ZnSi3P2 (I-4m2), (118) surface by ML-r2SCAN+rVV10 => specific surface energy 1.27 J/m²